Estimates, from a fitted model

ML-estimated thermal conductivity λ [W/(m K)]:
Na3Ta3Mn2O11: 1.89
In2ZnPbS5: 0.90
BaAs3Sb5Zn2: 1.03
Nb3Ge2: 14.4
Er4Si3: 1.89
Zn0.6Mg0.4Se [P63mc]: 3.61
ZnIr3S6: 7.4
Ca2TiO4: 3.25
PLi2SbSe4 [I-42m, #121]: 1.20
BeZn4Se5: 5.0
SrTeW2O9: 1.34
Sr3AsN: 1.92
Lu6Al2Ni: 5.5
CsTaZn4O7: 2.15
Cu1.48Ag0.3Se: 0.54
Sr2PdF6: 2.26